At the ML-r2SCAN+rVV10 with HSE06 band edges level, a cubic KCl(100)/zircon-type CaCrO₄(100) junction shows an Ev(KCl) - Ev(CaCrO₄) of 0.61 eV.